These calculated values have been blurred a little, so none is exact.

When the Ni₂Si/Si (111) contact, with Ag segregation (remark: this method failed its lab check) is treated with approximate r2SCAN with HSE06 band edges, the barrier height ΦBn is about 0.96 eV.
For a BeZr gate electrode on amorphous ZrO₂ (remark: a learned potential made the glass), approximate r²SCAN gives the unrelaxed work of separation as 3.71 J m⁻².
The value we adopt for the approximate HSE association energy for neutral pair from neutral constituents (positive means attraction) of the N–Ti complex (N_O–Ti_Hf) in monoclinic ordered Hf₀.₅Zr₀.₅O₂ (No. 7, an ordered alloy) is -0.1 eV.
Property: metastable (4+/3+) defect level below the bottom of the conduction band; system: Ca on Y's site next to N on O's site in cubic Y2O3 (Ia-3); approximate HSE value: about 5.5 eV.
The approximate PBE0 functional places the metastable (3+/2+) defect level above the top of the valence band for the Ta–vacancy complex (Ta_Sn–V_O) in rutile SnO₂ (No. 136) at 2.78 eV.
As for C on O's site next to interstitial H in HfZrO4 (Pc, an ordered alloy), the metastable (5+/4+) defect level below the bottom of the conduction band with approximate HSE comes out at 2.32 eV.
For reference, the approximate r²SCAN solute-vacancy binding energy (positive when binding is favorable) for V_Cu-mediated Cr_Cu diffusion in fcc Cu is about 0.05 eV.
Note on F on C's site next to Si on C's site in 4H-SiC (P63mc): (+/0) defect level above the top of the valence band with approximate r²SCAN is about 2.3 eV.
Property: minimum segregation energy; system: W with Tl in solid solution (900 K); approximate r²SCAN value: -2.31 eV.
Using approximate r²SCAN, we find that the metastable (3-/4-) defect level above the top of the valence band for the Ta–vacancy complex (Ta_Hf–V_O) in monoclinic ordered Hf₀.₅Zr₀.₅O₂ (No. 7, an ordered alloy) is about 5.13 eV.
If you need the valence-band edge of LiO above that of SrNb₂O₆ for LiO (101̄0) (P6₃/mmc)/SrNb₂O₆ (011) (P2₁/c), approximate r2SCAN+rVV10 with HSE06 band edges gives 0.92 eV.
Estimated segregation energy per defect for a (112̄2) Ru GB with O solute in interstitial void 1 (approximate r2SCAN (Ansatz, on a learned potential's structure, mesh ang: 32)): about -0.23 eV.
This section concerns boron substituted for aluminum or gallium at the interface between AlAs and the GaAs(001) substrate (1.56×10¹⁴ per cm²), whose impurity segregation energy (interface minus bulk GaAs) in approximate HSE is -0.12 eV.
The association energy for neutral pair from neutral constituents (positive means attraction) obtained with approximate HSE for the F–O complex (F_C–Oᵢ) in 4H-SiC is about 4.92 eV.
The entry for TiPtGe (110) (F4̄3m)/La₂O₂Te (103) (I4/mmm) records the approximate r2SCAN+rVV10 with HSE06 band edges conduction-band edge of TiPtGe above that of La₂O₂Te as about 1.2 eV.
Note on the Cl–F complex (Cl_O–F_O) in monoclinic ZrO₂: association energy for neutral pair from neutral constituents (positive means attraction) with approximate HSE is 0.3 eV.
Our approximate r2SCAN with HSE06 band edges estimate of the barrier height ΦBp for a crystalline MoZrC₂ gate electrode on amorphous Al₂O₃, interfacial oxygen 7 nm⁻² (remark: a learned potential made the glass; doubtful) is about 4.01 eV.
